Estimates from a network trained on simulations for materials that may not exist

ML-GW (G0W0@r²SCAN) predicts that KNbF6 [R-3] has a predicted bandgap energy of 10.44 eV.

ML-DFT-HSE06 gives C14H18O2 [P-1] a predicted bandgap energy of 4.22 eV.

ML-DFT-HSE06 gives Na18Ca2MnO12 [P3121] a predicted bandgap energy of 2.12 eV.

ML-DFT-HSE06 gives TeSeO4 [Pmc2_1] a predicted bandgap energy of 4.34 eV.

ML-DFT-HSE06 gives BaYAl7Te13 [P4mm] a predicted bandgap energy of 2.05 eV.

ML-evGW0 predicts that Ba5Sn2P6 [Pbam] has a predicted bandgap energy of 0.99 eV.

ML-DFT-HSE06 gives Tb2Cr(SO4)2(NiO3)2 [P1] (remark: 4f levels left out) a predicted bandgap energy of 3.37 eV.

ML-DD-r²SCANH with spin-orbit coupling predicts that CsNaMgBr2Cl2 [Pmc21] has a predicted bandgap energy of 7.15 eV.

ML-DFT-HSE06 predicts that Ho3CuSnS7 [P63] (remark: 4f levels left out) has a predicted bandgap energy of 2.49 eV.

ML-DFT-HSE06 gives Hf2MgB2O8 [R-3] a predicted bandgap energy of 6.52 eV.

ML-HSE06 with spin-orbit coupling gives La3Mn4Bi18Se12 [P-3m1] a predicted bandgap energy of 0.00 eV.

ML-DFT-HSE06 gives LaPtZn4 [Pmma] a predicted bandgap energy of 0.00 eV.

ML-DFT-HSE06 gives ZnSr2Si3O9 [P-1] a predicted bandgap energy of 6.08 eV.

ML-DFT-HSE06 gives Y2ZrN2 [R-3m] a predicted bandgap energy of 0.00 eV.

ML-DFT-HSE06 predicts that Sr3CaIn2O9 [C2/c] has a predicted bandgap energy of 4.05 eV.

ML-DFT-HSE06 predicts that sodium neodymium tungstate [C2/m] (remark: 4f levels left out) has a predicted bandgap energy of 5.27 eV.